# Estimates from a network trained on simulations for known or invented materials (not calculations)

With ML-r2SCAN+rVV10, we obtain for La1 P2 Sb2 Sr1 (space group P4mm) an elastic stiffness constant C<sub>44</sub> of 21.0 GPa.
With ML-r2SCAN+U, we obtain for Ca2 Se4 V1 (space group C2/m) a S-wave velocity V<sub>S</sub> of 2.22 km s⁻¹.